Approximate values from a learned model for known or invented materials:

ML-DFT-r2SCAN run on Ge₂OClF in Cmme, No. 67 finished: electron effective mass including polaronic renormalisation = 1.1 m₀
ML-DFT-r2SCAN run on Sr₄B₂ON₄ in Cmce, No. 64 finished: electron effective mass including polaronic renormalisation = 0.8 m₀
ML-r2SCAN+rVV10 and r2SCAN run on KTmS2 in R-3m finished: electron effective mass including polaronic renormalisation = 0.8 m₀
ML-DFT-r2SCAN run on BeAl₄SbAs₃Te in Cm, No. 8 finished: electron effective mass including polaronic renormalisation = 0.36 m₀